## monoclinic B10H10Cl2O3 (space group P21)
ML-r²SCAN+rVV10 shifted to the HSE06 gap results
onset of direct absorption at 10 per μm: 5.37 eV

## trigonal Rb3LaU2O9 (space group P-3m1)
ML-r²SCAN shifted to the HSE06 gap results
onset of direct absorption at 10 per μm: 4.55 eV

## Tl2O3 (space group Ia-3)
ML-r²SCAN shifted to the HSE06 gap results
onset of direct absorption at 10 per μm: 2.21 eV

## trigonal W2MoSe4S2 (space group P3m1)
ML-r²SCAN+rVV10 shifted to the HSE06 gap results
onset of direct absorption at 10 per μm: 2.08 eV

## triclinic RbBaGaCu2H8 (space group P1)
ML-r²SCAN shifted to the HSE06 gap results
onset of direct absorption at 10 per μm: 3.85 eV

## triclinic Co15O28 (space group P-1)
ML-r²SCAN+U shifted to the HSE06 gap results
onset of direct absorption at 10 per μm: 2.22 eV

## C8H4ClSi3O3 (space group P-1)
ML-r²SCAN+rVV10 shifted to the HSE06 gap results
onset of direct absorption at 10 per μm: 3.70 eV

## MgCl2·H2O (space group Pnma)
ML-r²SCAN shifted to the HSE06 gap results
onset of direct absorption at 10 per μm: 7.83 eV

## BaAs2PdO5 (space group P4/mbm)
ML-r²SCAN shifted to the HSE06 gap results
onset of direct absorption at 10 per μm: 4.25 eV

## triclinic C30H8F10Sr4 (space group P-1)
ML-r²SCAN+rVV10 shifted to the HSE06 gap results
onset of direct absorption at 10 per μm: 2.21 eV

## CsF2 (space group I4/mmm)
ML-r²SCAN shifted to the HSE06 gap results
onset of direct absorption at 10 per μm: 4.29 eV

## monoclinic Cs2HfCl4F2 (space group C2/m)
ML-r²SCAN+rVV10 shifted to the HSE06 gap results
onset of direct absorption at 10 per μm: 6.27 eV

## RbLi2ScV2O8 (space group P-3)
ML-r²SCAN+U shifted to the HSE06 gap results
onset of direct absorption at 10 per μm: 5.20 eV

## monoclinic Ge2ON2 (space group C2/c)
ML-r²SCAN shifted to the HSE06 gap results
onset of direct absorption at 10 per μm: 5.38 eV

## triclinic BaSr2Ni3Ge3O12 (space group P-1)
ML-r²SCAN+U shifted to the HSE06 gap results
onset of direct absorption at 10 per μm: 5.43 eV

## trigonal BaV(PO4)2 (space group P-3)
ML-r²SCAN+U shifted to the HSE06 gap results
onset of direct absorption at 10 per μm: 3.68 eV